Learned estimates of DFT results for real and hypothetical materials

[ML-r²SCAN] TiAl2 contact to AlGaN2(0001): interface energy = 0.22 J m⁻²
[ML-r²SCAN] ZrVSi contact to ZnO(000-1): interface energy = -2.84 J m⁻²
[ML-r²SCAN] RuZn3 contact to AlGaSb2(001): interface energy = 0.77 J m⁻²
[ML-r²SCAN] Hf3Si2 on ZnO(0001): interface energy = -3.36 J m⁻²
[ML-r²SCAN] α-FeSi2 contact to InGaP2(110): interface energy = 1.69 J m⁻²
[ML-r²SCAN] IrO2 on diamond(110): interface energy = 3.18 J m⁻²
[ML-r²SCAN] YAu contact to Si(001), with interfacial S: interface energy = -0.14 J m⁻²
[ML-r²SCAN] NbO on β-Ga2O3(-201): interface energy = -2.58 J m⁻²
[ML-r²SCAN] Ta contact to ZnO(000-1): interface energy = -2.78 J m⁻²
[ML-r²SCAN] Lu5Si3 contact to Si(110), with interfacial In: interface energy = 0.78 J m⁻²
[ML-r²SCAN] Zr2Rh contact to ZnTe(110): interface energy = 0.21 J m⁻²
[ML-r²SCAN] AuCu3 contact to GaSb(001): interface energy = 0.75 J m⁻²